Surrogate-model predictions (not simulated directly)

ML-r²SCAN run on amorphous HfO2 covered by crystalline ZrAlN2 (remark: a learned potential made the glass) finished: work per unit area to separate the interface without relaxation = 3.0 J/m^2
ML-r²SCAN run on amorphous SiO2 covered by Ba3Mn (remark: a learned potential made the glass) finished: work per unit area to separate the interface without relaxation = 2.8 J/m^2
ML-r²SCAN run on amorphous ZrO2 covered by crystalline Zr3WC4 (remark: a learned potential made the glass) finished: work per unit area to separate the interface without relaxation = 2.0 J/m^2
ML-r²SCAN run on amorphous HfSiO4 covered by crystalline W3TiC4, interfacial oxygen 2 nm⁻² (remark: a learned potential made the glass) finished: work per unit area to separate the interface without relaxation = 1.8 J/m^2
ML-r²SCAN run on Re3Pt on amorphous ZrO2 (remark: a learned potential made the glass) finished: work per unit area to separate the interface without relaxation = 2.4 J/m^2
ML-r²SCAN run on BeNi on amorphous HfO2 (remark: a learned potential made the glass) finished: work per unit area to separate the interface without relaxation = 2.9 J/m^2
ML-r²SCAN run on amorphous HfO2 covered by NiLa (remark: a learned potential made the glass) finished: work per unit area to separate the interface without relaxation = 2.8 J/m^2
ML-r²SCAN run on crystalline HfCdC2 on amorphous HfO2 with 7 O/nm² between them (remark: a learned potential made the glass) finished: work per unit area to separate the interface without relaxation = 2.9 J/m^2